Values estimated by a neural network:

ML-r²SCAN with HSE06 band edges run on Rb4Ti2CdO7 (space group R-3, #148), O self-interstitial (remark: further charges may be stable) finished: (0/+) charge transition level above the VBM = 0.6 eV
ML-r²SCAN with HSE06 band edges run on K4CaGa2Cu2P4 (space group P2, #3), P vacancy (remark: further charges may be stable) finished: (0/+) charge transition level above the VBM = 0.7 eV